In2Na3S6Y (C2/m, #12)
functional: ML-r2SCAN+rVV10 shifted to the HSE06 gap
α at 589 nm (direct transitions only): 0.0 per μm

Ag9Al2Sr (I4_1/amd, #141)
functional: ML-DFT (r2SCAN)
650 nm reflectance: 85.7 %

AlGa4InSb6 (I-4m2, #119), at a temperature of 300 K
functional: ML-r2SCAN+rVV10
lattice thermal diffusivity: 13.9 mm²/s

AgSeSiTe (P1, #1)
functional: ML-r2SCAN+rVV10
mean phonon frequency: 162 cm⁻¹

CuMn4Zr (P-31m, #162)
functional: ML-DFT (r2SCAN)
√⟨v_F²⟩: 1.60 ×10⁵ m/s

Ce4RhSSe2 (P2/m, #10)
functional: ML-r2SCAN+rVV10
electronic DOS g(EF): 0.92 per eV per atom

a-Zn0.63Al0.27Sn0.1O1.24
functional: ML-r2SCAN+rVV10
remark: a learned potential made the glass
average number of nearest neighbors per cation: 4.42

P-3m1 PtTe2(0001) on Fd-3m Ge(100), fit 3
functional: ML-r2SCAN+rVV10 with HSE06 band edges
remark: this method failed a lab check
hole injection barrier: 0.03 eV

Ge2YZn (P4/nmm, #129)
functional: ML-DFT (r2SCAN)
Debye temp.: 343 K

Mg4Zr8Sb3N (Ia-3)
functional: ML-DFT (r2SCAN)
atomisation energy per atom: 4.61 eV atom⁻¹

CdI3Rb (Pnma, #62)
functional: ML-r2SCAN+rVV10 shifted to the HSE06 gap
birefringence in the long-wavelength limit: 0.030

Ge6H10O3 (P-1, #2)
functional: ML-r2SCAN+rVV10
E(VB) − E(VB−1): 0.245 eV

AlZn6Ga2MoRh6 (P1)
functional: ML-DFT (r2SCAN)
product of bulk resistivity and mean free path (ρ0λ) along the optimal axis: 18.3 ×10⁻¹⁶ Ω m²

Cl24I2Mn3Na2V5 (Imm2, #44)
functional: ML-r2SCAN+U+rVV10 shifted to the HSE06 gap
photon energy at which the direct absorption coefficient reaches 1 μm⁻¹: 1.29 eV

Cl7LaTi (P2_1/c, #14)
functional: ML-r2SCAN shifted to the HSE06 gap
RI (long-wavelength limit): 1.90